Estimated by a model fitted to DFT

| Compound | Theory | Remark | Interfacial work of separation [J/m²] |
|---|---|---|---|
| NdZn (110) grown on tantalum dioxide (100) | ML-estimated r²SCAN+rVV10 | - | 1.8 |
| TaRu (101) grown on Nb2Se (100) | ML-estimated r²SCAN+rVV10 | - | 2.9 |
| Fm-3m ZrC(100) on P63/mmc NiSb(10-11) | ML-estimated r²SCAN+rVV10 | - | 2.3 |
| antimony trioxide (100)/Cu3Au (111) interface | ML-estimated r²SCAN+rVV10 | this method failed a lab check: a work of adhesion's change between two substrates | 0.5 |
| sodium tantalate (010)/beryllium (0001) interface | ML-estimated r²SCAN+rVV10 | this method failed a lab check: a work of adhesion's change between two substrates | 0.4 |
| hexagonal cobalt (10-10) grown on bismuth niobate (100) | ML-estimated r²SCAN+rVV10 | this method failed a lab check: work of separation | 1.6 |
| potassium magnesium fluoride (110) grown on magnesium orthogermanate (110) | ML-estimated r²SCAN+rVV10 | - | 2.3 |
| beryllium (0001) grown on TmTl (111) | ML-estimated r²SCAN+rVV10 | - | 2.2 |
| titanium diantimonide (101) grown on scandium vanadate (110) | ML-estimated r²SCAN+rVV10 | this method failed a lab check: work of separation | 1 |
| Pd2B (010) grown on cobalt monosilicide (100) | ML-estimated r²SCAN+rVV10 | - | 2.8 |
| platinum (111) grown on AuSn (10-11) | ML-estimated r²SCAN+rVV10 | - | 2.8 |
| Pd16S7 (110) grown on copper indium telluride (110) | ML-estimated r²SCAN+rVV10 | this method failed a lab check: work of separation | 1.5 |
| strontium oxide (100) grown on strontium metasilicate (100) | ML-estimated r²SCAN+rVV10 | - | 0.7 |
| ThRh3 (110) grown on TiPtGe (100) | ML-estimated r²SCAN+rVV10 | this method failed a lab check: work of separation | 4 |
| YAg (100) grown on Ti3AlC (110) | ML-estimated r²SCAN+rVV10 | - | 3.3 |
| InGaAs2 (112) [zincblende (110)] grown on InGaO3 (0001) | ML-estimated r²SCAN+rVV10 | - | 1.4 |
| P63/mmc Ru2B3(10-12) on R-3m PdCoO2(01-15) | ML-estimated r²SCAN+rVV10 | - | 4.4 |
| Pt2B (0001) grown on bismuth germanate (100) | ML-estimated r²SCAN+rVV10 | this method failed a lab check: work of separation | 1.1 |
| P-3m1 SrMg2N2(0001) on P4/nmm BiOF(001) | ML-estimated r²SCAN+rVV10 | - | 0.7 |
| AgScO2 (0001) grown on sodium antimonide (0001) | ML-estimated r²SCAN+rVV10 | - | 2.3 |
| platinum (111) grown on cadmium bromide (0001) [4H polytype] | ML-estimated r²SCAN+rVV10 | this method failed a lab check: work of separation | 0.5 |
| Pnnm NiSb2(101) on Pm-3m ScAl3(100) | ML-estimated r²SCAN+rVV10 | - | 1.8 |
| tantalum (111) grown on aluminum diboride (10-11) | ML-estimated r²SCAN+rVV10 | - | 4.5 |
| gallium nitride (11−20)/platinum (111) interface | ML-estimated r²SCAN+rVV10 | this method failed its lab check | 2.3 |
| Cr3C (010) grown on calcium iodide (0001) | ML-estimated r²SCAN+rVV10 | this method failed a lab check: work of separation | 0.4 |
| tantalum pentoxide (110)/zinc (0001) interface | ML-estimated r²SCAN+rVV10 | this method failed a lab check: a work of adhesion's change between two substrates | 0.7 |
| gold (111) grown on thallium bromide (110) | ML-estimated r²SCAN+rVV10 | this method failed a lab check: work of separation | 0.7 |
| Cr3C (010) grown on silver (110) | ML-estimated r²SCAN+rVV10 | - | 3.1 |
| Pt2Si3 (0001) grown on KHoS2 (0001) | ML-estimated r²SCAN+rVV10 | this method failed a lab check: work of separation | 0.5 |
| Pm-3m HfRu(110) on P42/mnm SnO2(110) | ML-estimated r²SCAN+rVV10 | this method failed a lab check: work of separation | 3.1 |
| chromium tetraboride (100) grown on barium iodide (101) | ML-estimated r²SCAN+rVV10 | this method failed a lab check: work of separation | 1.3 |
| InGaAs2 (001) [zincblende (100)] grown on silver phosphate (100) | ML-estimated r²SCAN+rVV10 | - | 1.4 |